Estimated by a model fitted to DFT

{"compound": "hexagonal La2O3", "space_group": "P-3m1", "system": "As replacing O paired with N replacing O", "method": "estimated HSE06 hybrid DFT", "binding energy for As_O^{•••} + N_O^{•••} → (As_O-N_O)^{••••••} (energy released on pairing) [eV]": 1.74}
{"compound": "zinc-blende ZnSe", "space_group": "F-43m", "system": "Ta replacing Zn paired with the Na interstitial", "method": "ML-HSE06 hybrid DFT", "binding energy for Fermi energy at the conduction band edge (energy released on pairing) [eV]": 0.62}
{"compound": "rhombohedral LaAlO3", "space_group": "R-3c", "system": "Mn replacing Al paired with W replacing Al", "method": "ML-estimated HSE06 hybrid DFT", "remark": "shallow levels aren't counted", "trap level Et − Ev (-1/-2) [eV]": 4.86}
{"compound": "rutile SnO2", "system": "F replacing O paired with the Cu interstitial", "method": "ML-predicted HSE06 hybrid DFT", "binding energy for neutral defects (energy released on pairing) [eV]": -0.11}
{"compound": "3C-SiC", "space_group": "F-43m", "system": "Al on Si's site next to Ti on C's site", "method": "estimated HSE06 hybrid DFT", "remark": "shallow levels aren't counted", "trap level Et − Ev (+1/0) [eV]": 1.07}
{"compound": "anatase TiO2", "system": "migration of the Y_Ti–V_Ti pair, net charge -5", "method": "ML-predicted r2SCAN meta-GGA", "migration barrier [eV]": 2.28}
{"compound": "α-Al2O3", "space_group": "R-3c", "system": "B replacing Al paired with Fe replacing Al", "method": "ML-HSE06 hybrid DFT", "binding energy for B_Al^{•} + Fe_Al^{••} → (B_Al-Fe_Al)^{•••} (energy released on pairing) [eV]": -0.07}
{"compound": "bixbyite In2O3", "system": "migration of the Na_In–V_In pair, net charge -5", "method": "surrogate HSE06 hybrid DFT", "migration barrier [eV]": 1.92}
{"compound": "m-ZrO2", "system": "Ca replacing Zr paired with P replacing O", "method": "ML-estimated HSE06 hybrid DFT", "remark": "shallow levels aren't counted", "trap level Et − Ev (+5/+3) [eV]": 1.59}
{"compound": "beta-Ga2O3", "space_group": "C2/m", "system": "W on Ga's site next to Y on Ga's site", "method": "ML-HSE06 hybrid DFT", "remark": "shallow levels aren't counted", "trap level Et − Ev (+1/0) [eV]": 3.53}
{"compound": "diamond-cubic Ge", "system": "substitutional As paired with the Li interstitial", "method": "ML-estimated HSE06 hybrid DFT", "remark": "shallow levels aren't counted", "trap level Et − Ev (+2/0) [eV]": 0.56}
{"compound": "α-quartz SiO2", "system": "C replacing O paired with Y replacing Si", "method": "ML-estimated HSE06 hybrid DFT", "remark": "shallow levels aren't counted", "trap level Et − Ev (0/-1) [eV]": 4.68}